ML estimates for possibly hypothetical materials (not simulated directly)

According to ML-r2SCAN+rVV10, CaNi8Zn11Bi4 (Imm2, orthorhombic) has an estimated energy band gap of 0.00 eV.

At the ML-r2SCAN+rVV10 level, Zn3Cd3S7 (C2/m) shows an estimated energy band gap of 1.17 eV.

According to ML-r2SCAN+U, Ba3HgO4 (R-3c) has an estimated energy band gap of 2.56 eV.

At the ML-r2SCAN+U level, Ba5Mn5O14 (Ama2, orthorhombic) shows an estimated energy band gap of 1.86 eV.